Values estimated by a neural network for real and hypothetical materials.

When Hf2Re4Zn5 (space group Ibam) is calculated with ML-r2SCAN, the estimated bandgap is 0.00 eV.
We ran ML-r2SCAN on MnAl2Zn6 (space group C2/m) and found that its estimated bandgap is 0.00 eV.
When Ga0.44Mg0.27In0.2Nb0.09O1.46 glass is calculated with ML-r2SCAN+rVV10 (remark: a learned potential made the glass), the mass density ρm is 5.11 g cm⁻³.
When bilayer RhTe is calculated with ML-r2SCAN+rVV10 (remark: this method failed a lab check), the W_sep is 0.690 J m-2.